Estimated by a model fitted to DFT

Formula; Theory; Remark; Ideal work of separation [J m⁻²]
film of In₂Ge₂O₇(010) (C2/m) on BaMg₂P₂(0001) (P3̄m1); ML-estimated r2SCAN+rVV10; -; 1.94
film of Li(110) (Im3̄m) on TmAu(111) (Pm3̄m); ML-estimated r2SCAN+rVV10; -; 1.67
film of Mo₂B(001) (I4/mcm) on BN(100) (F4̄3m); ML-estimated r2SCAN+rVV10; this method failed a lab check: work of separation; 4.47
film of W₂C(101) (Pbcn) on TiB(001) (Pnma); ML-estimated r2SCAN+rVV10; -; 5.31